R-3m CuRhO2(01-12) on F-43m SiC(100) / ML-r²SCAN+rVV10 with HSE06 band edges / valence band offset (CuRhO2 relative to SiC) 0.3 eV
LaCrO3(100) [Pnma]/MgSe2(110) [Pa-3] stack / ML-r²SCAN+rVV10 with HSE06 band edges / valence band offset (LaCrO3 relative to MgSe2) -1.1 eV
InSe(0001) [P6_3/mmc]/SrTiO3(110) [Pm-3m] stack / ML-r²SCAN+rVV10 with HSE06 band edges / valence band offset (InSe relative to SrTiO3) 1.4 eV
WS2(0001) [P6_3/mmc]/BaMg2Sb2(0001) [P-3m1] stack / ML-r²SCAN+rVV10 with HSE06 band edges / valence band offset (WS2 relative to BaMg2Sb2) -1.1 eV
K2SnCl6(111) [Fm-3m]/KSmS2(10-14) [R-3m] stack / ML-r²SCAN+rVV10 with HSE06 band edges (remark: 4f levels left out) / valence band offset (K2SnCl6 relative to KSmS2) -2.6 eV
MgO2H2(0001) [P-3m1]/CdS(110) [F-43m] stack / ML-r²SCAN+rVV10 with HSE06 band edges / valence band offset (MgO2H2 relative to CdS) 0.5 eV
Ba2PCl(10-14) [R-3m]/SrTa2O6(001) [Pnma] stack / ML-r²SCAN+rVV10 with HSE06 band edges / valence band offset (Ba2PCl relative to SrTa2O6) 3.6 eV
Ia-3 Sc2O3(100) on Fm-3m BaF2(111) / ML-r²SCAN+rVV10 with HSE06 band edges / valence band offset (Sc2O3 relative to BaF2) 2.7 eV
P2/c GdTaO4(001) on R-3m Bi2Te2S(0001) / ML-r²SCAN+rVV10 with HSE06 band edges (remark: 4f levels left out) / valence band offset (GdTaO4 relative to Bi2Te2S) -3.0 eV
Bi2GeTe4(0001) [R-3m]/SnO(001) [P4/nmm] stack / ML-r²SCAN+rVV10 with HSE06 band edges / valence band offset (Bi2GeTe4 relative to SnO) -0.6 eV
RbF(100) [Fm-3m]/BaMg2P2(0001) [P-3m1] stack / ML-r²SCAN+rVV10 with HSE06 band edges / valence band offset (RbF relative to BaMg2P2) -5.7 eV
SnO2(110) [P4_2/mnm]/AlGaN2(100) [Pmc2_1] [wurtzite (11-20)] stack / ML-r²SCAN+rVV10 with HSE06 band edges / valence band offset (SnO2 relative to AlGaN2) -1.2 eV
Ta2O5(110) [C2/c]/Ca2AsI(10-14) [R-3m] stack / ML-r²SCAN+rVV10 with HSE06 band edges / valence band offset (Ta2O5 relative to Ca2AsI) -3.6 eV
CaMoO4(112) [I4_1/a]/CuPN2(100) [I-42d] stack / ML-r²SCAN+rVV10 with HSE06 band edges / valence band offset (CaMoO4 relative to CuPN2) -2.7 eV
ZrO2(111) [Fm-3m]/ZnSb(100) [Pbca] stack / ML-r²SCAN+rVV10 with HSE06 band edges / valence band offset (ZrO2 relative to ZnSb) -3.5 eV
I41/a SrWO4(101) on Pnma CaSc2O4(101) / ML-r²SCAN+rVV10 with HSE06 band edges / valence band offset (SrWO4 relative to CaSc2O4) -1.3 eV